Estimated by a model fitted to DFT

ML-estimated r2SCAN+rVV10 predicts that a rhombohedral HgIn(011̄2)/cubic AgCl(100) stack (remark: this method failed a lab check: work of separation) has a work of separation of 0.68 J/m².